Machine-learning estimates, not calculations

{"formula": "half-Heusler TmNiSb(110) covered by monoclinic BaBiO3(111)", "xc": "ML-r²SCAN+rVV10", "work of interfacial separation [J m-2]": 2.9}
{"formula": "hexagonal AgCoO2(10-10) covered by fcc Ni(111)", "xc": "ML-r²SCAN+rVV10", "remark": "this method failed a lab check: work of separation", "work of interfacial separation [J m-2]": 2}
{"formula": "Fm-3m ThGe(100) on Pm-3m BaSnO3(110)", "xc": "ML-r²SCAN+rVV10", "remark": "this method failed a lab check: work of separation", "work of interfacial separation [J m-2]": 2.2}
{"formula": "hexagonal MoC(10-10) covered by cubic ScAl3(111)", "xc": "ML-r²SCAN+rVV10", "work of interfacial separation [J m-2]": 3.7}
{"formula": "Co(0001) on MgF2(110) (rutile structure)", "xc": "ML-r²SCAN+rVV10", "remark": "this method failed a lab check: a work of adhesion's change between two substrates", "work of separation (WoS) [J m-2]": 0.6}
{"formula": "cubic CdTe(110) covered by cubic DyH2(110)", "xc": "ML-r²SCAN+rVV10", "remark": "this method failed a lab check: work of separation", "work of interfacial separation [J m-2]": 1.1}
{"formula": "tetragonal Sr2ZnN2(001) covered by orthorhombic Y3TaO7(010)", "xc": "ML-r²SCAN+rVV10", "work of interfacial separation [J m-2]": 1}
{"formula": "rhombohedral LiRhO2(10-14) covered by cubic LaSe(100)", "xc": "ML-r²SCAN+rVV10", "remark": "this method failed a lab check: work of separation", "work of interfacial separation [J m-2]": 2.6}
{"formula": "hexagonal Sr(10-10) covered by hexagonal Ru(10-11)", "xc": "ML-r²SCAN+rVV10", "work of interfacial separation [J m-2]": 2.6}
{"formula": "Al3Sc(111) on Ta-ended TaN(0001) (ε-TaN structure)", "xc": "ML-r²SCAN+rVV10", "remark": "this method has passed no lab check, and failed one on pairs that react", "work of separation (WoS) [J m-2]": 4.4}
{"formula": "rhombohedral MgPSe3(0001) covered by trigonal MgO2H2(0001)", "xc": "ML-r²SCAN+rVV10", "work of interfacial separation [J m-2]": 0.2}
{"formula": "orthorhombic GeS(100) covered by half-Heusler TmNiSb(110)", "xc": "ML-r²SCAN+rVV10", "work of interfacial separation [J m-2]": 1.1}